Task: estimate the ML-r2SCAN+rVV10 result for a rhombohedral MoS2(0001)/cubic CdSe(110) stack, lattice match 2 (remark: this method failed a lab check).
Answer: work of separation 0.2 J/m²